Estimates, from a fitted model

For each compound: ML-estimated refractive index; ML-estimated thermal conductivity [W/(m K)]; ML-estimated melting temperature T_m [K]
SmBTeO6: 1.84 4.9 1729
Na2EuS2: 2.09 3.2 1534
Fe0.975Mn0.018Mg0.005Ca0.002C0.95Tb0.05O3: 1.84 3.8 1238
PbZr0.14Hf0.084Ti0.476Pt0.3O3 (P4mm, no. 99): 2.65 1.5 1410
CuSb2F12: 1.41 2.1 576
GeCl2: 2.04 1.6 415
Zn0.8736Ca0.0364Co0.04S0.03Fe0.04Al1.99O4: 1.78 7.5 2024
Ga0.7C0.3: 3.54 9 1041
N2H8MgBr4: 1.70 1.1 540
K2CuH12Se5O20: 1.61 1.5 595
Mn3Ga2Si3O12: 1.84 3.6 1711
BaGaH3In4O10: 1.93 2.4 1470
Li8Hf3PtO12: 2.00 2.3 1645
TaAg3S4 (P-43m, no. 215): 2.22 1.1 1097
K0.95Rb0.05InSi2O6: 1.66 3.7 1762
K2HgBr2H2O12: 1.67 0.9 518